Estimated by a model fitted to DFT

Calculations on the +3 state of Mo in interstitial configuration in SiC (3C) with surrogate HSE06 yield a migration barrier of 2.77 eV. Calculations on Zr atom at an interstitial site, q = +4 in Sc2O3 (Ia-3) (bixbyite) with ML-predicted HSE06 yield a migration barrier of 2.22 eV. With ML-estimated r2SCAN, we obtain for zirconium migration by the interstitial mechanism in La2O3 (P-3m1) (hexagonal, charge +2) a hopping barrier for long-range diffusion of 1.7 eV. Calculations on molybdenum migration by the interstitial mechanism in BeO (P63mc) (wurtzite, charge 0) with estimated r2SCAN yield a rate-limiting migration barrier of 1.79 eV. With ML-estimated r2SCAN, we obtain for interstitial H, q = +1 in In2O3 (bixbyite) a long-range migration barrier of 0.84 eV. Calculations on Be_Zn bound to a nearest-neighbour Zn vacancy with charge -2 in zinc-blende ZnTe with ML-estimated HSE06 yield a migration barrier of 1.54 eV. With ML-r2SCAN, we obtain for interstitial La atoms, q = +3 in orthorhombic YF3 a kinetic barrier to long-range diffusion of 2.12 eV. Calculations on Au atom at an interstitial site carrying total charge +1 in HfO2 (monoclinic) with ML-estimated r2SCAN yield an activation energy for migration of 2.41 eV. With ML-r2SCAN, we obtain for Se(i), q = +4 in Y2O3 (Ia-3) (bixbyite) an activation energy for migration of 2.18 eV. Calculations on O on C moving with a neighbouring V_C in TiC (Fm-3m) (rock-salt) with ML-predicted r2SCAN yield a kinetic barrier to long-range diffusion of 3.61 eV. With ML-r2SCAN, we obtain for Mn(i) [+2] in diamond a kinetic barrier to long-range diffusion of 2.03 eV. With ML-HSE06, we obtain for Ru atom at an interstitial site with charge +2 in MoS2 (bulk 2H) a migration barrier of 1.39 eV. Calculations on the interstitial Ti atom in the 0 charge state in HfSiO4 (zircon-type) with estimated HSE06 yield an energy barrier for diffusion (excluding formation) of 0.75 eV. With estimated r2SCAN, we obtain for the +1 state of P on interstitial sites in WSe2 (bulk 2H) a hopping barrier for long-range diffusion of 1.08 eV. Calculations on interstitial Y atoms carrying total charge +3 in HfZrO4 (Pc) (ordered ferroelectric) with estimated r2SCAN yield a hopping barrier for long-range diffusion of 2.27 eV. Calculations on the +4 state of Zr in interstitial configuration in GaN (wurtzite) with ML-predicted r2SCAN yield a migration energy of 1.64 eV.